Properties predicted by machine learning for known or invented materials (not calculations)

Ti2V5SnSi2 (space group P4/mbm) was studied in ML-r2SCAN meta-GGA, where its ωp equals 1.77 eV.